Read every value below as a machine-learned estimate of what the stated method would give, not as a calculation or measurement. Some random noise has been added.

The best-site segregation energy (interface minus semiconductor interior) that estimated DFT (r2SCAN) assigns to a single Te atom replacing Si at the interface of silicon(001) with an overlayer of nickel germanide (remark: an idealized interface) is -2.21 eV.
If estimated DFT (r2SCAN) is used for an interstitial Cu atom at the boundary between SiGe(001) and a film of dinickel silicide (remark: an idealized interface), the resulting bulk-to-interface segregation energy is -1.84 eV.
For the interface segregation energy (referenced to the dopant inside the semiconductor, negative if the best interface site attracts it) of S at an interstitial site placed at the VPd3-on-SiGe(001) interface (remark: an idealized interface), estimated DFT (r2SCAN) yields -2.4 eV.
Based on estimated DFT (r2SCAN), the segregation energy (energy change on moving the dopant from inside the semiconductor to its most stable interface site) for interstitial W located at the silicon(001)/YGe boundary (remark: an idealized interface) is estimated at -1.7 eV.
The estimated DFT (r2SCAN) data give the segregation energy for one P atom in place of a host Ge atom at the junction of niobium disilicide and germanium(110) (remark: an idealized interface) as -1.6 eV.
This section concerns the tantalum disilicide (CrSi2 type)/SiGe(110) heterointerface hosting P on a host lattice site (remark: an idealized interface), whose segregation energy per atom (most stable interface position minus a position inside the semiconductor) in estimated DFT (r2SCAN) is -1.1 eV.
Applied to one Co atom in an interstitial position at the interface that silicon(110) forms with YZn (remark: an idealized interface), estimated DFT (r2SCAN) gives the dopant segregation energy as -2.53 eV.
